ML-DFT (r2SCAN) gives oxammite ((NH4)2C2O4·H2O) a modulus of elasticity in shear of 11.6 GPa.

ML-DFT (r2SCAN) predicts that Ta6In6Te4W3Se18 [R3] has a modulus of elasticity in shear of 14.2 GPa.

ML-r2SCAN+rVV10 gives Pb3SnGe4Te8 [P-1] a modulus of elasticity in shear of 24.9 GPa.

ML-r2SCAN+rVV10 gives Li3BiSe3 [Pnma] a modulus of elasticity in shear of 13.0 GPa.

ML-r2SCAN+rVV10 gives Sr2IrGa [R3m] a modulus of elasticity in shear of 9.6 GPa.

ML-DFT (r2SCAN) predicts that Rh4S5 [I4/m] has a modulus of elasticity in shear of 62 GPa.

ML-r2SCAN+rVV10 gives Mg2ZnS3 [Cmc21] a modulus of elasticity in shear of 23.4 GPa.

ML-DFT (r2SCAN) predicts that Be7Al2Zn2Sn9Sb20 [Cm] has a modulus of elasticity in shear of 32.3 GPa.

ML-r2SCAN+rVV10 predicts that CaHg3Ti4O12 [P21/c] has a modulus of elasticity in shear of 78 GPa.

ML-DFT (r2SCAN) gives Hf3Al4C6 [R-3m] a modulus of elasticity in shear of 152 GPa.

ML-r2SCAN+rVV10 gives Bi2Te3 [C2/m] a modulus of elasticity in shear of 14.2 GPa.

ML-DFT (r2SCAN) predicts that YbCuW2O8 [P2/c] has a modulus of elasticity in shear of 37.4 GPa.